Estimates, from a fitted model

# ML-estimated band-gap energy [electron-volts]; ML-estimated θ_D [K]; ML-estimated melting point [K]
NaSbZr0.25P1.75S6 2.3 220 830
Sr0.75Ba0.25CoO2.5 1.1 370 1700
SrHgSnSe3.95S0.05 2.1 170 1100
Rb0.02Cs0.98EuCl3 2.9 170 1000
As10Mg9Mn4Zn2 1.4 300 1500
hexagonal Zn0.85Fe0.15GeGaN3 (P6_3mc, hexagonal) 2.9 570 1700
As0.2Bi1.8O3 3.0 230 1100
hexagonal Ba0.95Ca0.05O (P6_3mc, hexagonal) 4.2 280 2000
CsPbBr0.24Cl2.76 2.9 150 810
Sb0.05In0.95Se 1.2 180 1100
K4InSbF12 6.3 250 890
BaHo2SrO5 4.9 370 2300
Li2NiSn3Se8 0.9 200 910
orthorhombic Pd3Sn0.3Bi2.7Se8 (Pnma, orthorhombic) 0.65 170 960
Eu(AlSe2)2 2.8 230 1500
FeTePbO6 2.2 370 1300
Bi1.75Sb0.25MgSe4 0.65 190 1100
Eu0.9Sr0.1O 1.2 340 2200
RbCeCr4Hg2Se10 0.70 190 1300
IrS1.94Se0.06 0.9 330 1600
RbGdSiS4 3.8 230 1400
SrTa2P2O11 4.0 420 1700
Se8C3 (P-1) 1.9 160 510
CuGa0.54Al0.46O2 2.8 530 1800
As0.4GaSb0.6 0.72 290 1100
CaY2Sb2Pb3O12 3.1 380 1700
hexagonal Zr2P0.2N1.8S (P6_3/mmc, hexagonal) 2.5 500 2400
Co0.9Bi0.1O 2.1 430 1600
ZnPd2Au2F14 2.1 220 640
Sr9Yb2Si6O24 3.9 450 2200
Y6Al2GeS14 2.7 340 1600
orthorhombic Eu0.9Ba0.1ScCuS3 (Cmcm, orthorhombic) 1.7 310 1500